| Crystal | Functional | Energy per unit area to separate the interface into unrelaxed slabs [J/m²] |
|---|---|---|
| monolayer GeS on HfTe2 | ML-r2SCAN+rVV10 | 0.27 |
| ML MoTe$_2$ contacted by Hf (10-10) | ML-r2SCAN+rVV10 | 1.74 |
| monolayer GeS on MoSi2(110) | ML-r2SCAN+rVV10 | 1.44 |
| ML GeS contacted by Os (10-10) | ML-r2SCAN+rVV10 | 3.54 |
| ML phosphorene contacted by Al (110) | ML-r2SCAN+rVV10 | 0.93 |
| monolayer ZrS3 on Ta2Se | ML-r2SCAN+rVV10 | 0.35 |
| ML WSSe (S side down) contacted by TaC (100) | ML-r2SCAN+rVV10 | 0.67 |
| ML WSi$_2$N$_4$ contacted by TiC (100) | ML-r2SCAN+rVV10 | 0.40 |
| monolayer SnS on TiTe2 | ML-r2SCAN+rVV10 | 0.33 |
| ML phosphorene contacted by PdTe$_2$ | ML-r2SCAN+rVV10 | 0.33 |
| ML α-In$_2$Se$_3$ (octahedral In down) contacted by Sb (01-12) | ML-r2SCAN+rVV10 | 0.36 |
| ML Bi$_2$Te$_3$ contacted by Pt$_3$Sn (111) | ML-r2SCAN+rVV10 | 1.13 |